Output of a DFT surrogate for real and hypothetical materials (not calculations):

* Fm-3m Au(100)/I4/mmm Bi2O2Te(112) contact: ML-r2SCAN+rVV10 with HSE06 band edges (remark: this method failed a lab check) n-type barrier height -0.31 eV
* P-3m1 Ta2C(01-11)/Cm AlGa3N4(010) [wurtzite (11-20)] contact: ML-r2SCAN+rVV10 with HSE06 band edges (remark: this method failed a lab check) n-type barrier height 1.11 eV
* Pm-3m Cu3Au(110)/Fm-3m GeTe(100) contact: ML-r2SCAN+rVV10 with HSE06 band edges (remark: this method failed a lab check) n-type barrier height 0.32 eV
* P4_2/mnm RuO2(110)/Fm-3m NaBr(100) contact: ML-r2SCAN+rVV10 with HSE06 band edges (remark: this method failed a lab check) n-type barrier height 3.19 eV
* P6_3/mmc Ta2AlC(0001)/R-3m Bi2Te2Se(0001) contact: ML-r2SCAN+rVV10 with HSE06 band edges (remark: this method failed a lab check) n-type barrier height -0.73 eV
* R-3m PtCoO2(0001) on R-3m Ba3As2O8(01-12): ML-r2SCAN+rVV10 with HSE06 band edges (remark: this method failed a lab check) n-type barrier height 2.52 eV
* P4/mbm YB4(100)/I4mm CaSrTi2O6(100) [perovskite (110)] contact: ML-r2SCAN+rVV10 with HSE06 band edges (remark: this method failed a lab check) n-type barrier height 0.17 eV
* Fdd2 Y3Ge5(010)/R-3c Al2O3(0001) contact: ML-r2SCAN+rVV10 with HSE06 band edges (remark: this method failed a lab check) n-type barrier height 3.88 eV